Surrogate-model predictions

With ML-r2SCAN+rVV10 with HSE06 band edges, we obtain for thallium antimony telluride (0001) deposited on Al5C3N(0001), lattice match 2 a VBO (film relative to the substrate) of 1.09 eV.
Calculations on lanthanum copper oxysulfide (102) deposited on sodium oxide (111) with ML-r2SCAN+rVV10 with HSE06 band edges yield a VBO (film relative to the substrate) of 1.30 eV.